crystal  symmetry  theory  electron effective mass [mₑ]
SrAgScTe3  P1, No. 1  ML-r2SCAN+rVV10  0.70